Estimates from a network trained on simulations for known or invented materials

Crystal, Symmetry, Method, Formation energy [eV/atom]
La2Ni2Co3 intermetallic, "C2/m, No. 12", ML-DFT (r2SCAN), -0.05
Hf3ScZn16Rh20, P212121, ML-DFT (r2SCAN), -0.62